Machine-learning estimates, not calculations

| Compound | Symmetry | Case | Functional | Remark | Result |
|---|---|---|---|---|---|
| h-BN | P63/mmc | Ca on B's site next to Ga on N's site | ML-estimated HSE06 | shallow levels aren't counted | transition level above valence band (+2/+1) 1.28 eV |
| c-In₂O₃ | - | (Sn_In + Na_In) complex | ML-predicted HSE06 | - | binding energy (positive if they attract) (between neutral defects) 2.4 eV |
| polar orthorhombic HfO₂ | Pca2₁, orthorhombic | (Lu_Hf + Al_Hf) complex | estimated HSE06 | - | binding energy (positive if they attract) (Al_Hf(+1) + Lu_Hf(0) → Al_Hf–Lu_Hf(+1)) 1.28 eV |
| monoclinic O₂Zr | - | (Sc_Zr + Ba_Zr) complex | ML-predicted HSE06 | shallow levels aren't counted | transition level above valence band (0/-1) 0.91 eV |
| low quartz (O₂Si) | - | (Kᵢ + Fᵢ) complex | surrogate HSE06 | - | binding energy (positive if they attract) (between neutral defects) 6.95 eV |
| monoclinic HfZrO₄ (hafnium zirconium oxide) | Pc, monoclinic | (Ta_Zr + La_Zr) complex, ordered alloy | ML-estimated HSE06 | shallow levels aren't counted | transition level above valence band (+1/0) 0.59 eV |
| alpha-Al₂O₃ | - | (Cuᵢ + Se_O) complex | ML-HSE06 | - | binding energy (positive if they attract) (between neutral defects) 0.76 eV |
| zircon-type O₄SiZr | I4₁/amd, tetragonal | migration of the Fe interstitial, charge state +1 | estimated r2SCAN | - | migration barrier 0.44 eV |
| diamond cubic Si | Fd3̄m, cubic | (Crᵢ + Sb_Si) complex | estimated HSE06 | shallow levels aren't counted | transition level above valence band (+2/+1) 0.7 eV |
| 4H-CSi | P6₃mc, hexagonal | (Ta_Si + Ga_Si) complex | ML-predicted HSE06 | shallow levels aren't counted | transition level above valence band (0/-1) 2.78 eV |
| InGaZnO4 | P2/m, monoclinic | Ga-on-In antisite adjacent to Zn-site B, ordered alloy structure | ML-HSE06 | - | binding energy (positive if they attract) (B_Zn(+1) + Ga_In(0) → B_Zn–Ga_In(+1)) 0.03 eV |
| TaN | P-6m2 | Si migration by the vacancy mechanism, WC-type, on N's site, paired with a vacancy of N | estimated r2SCAN | - | migration barrier 5.25 eV |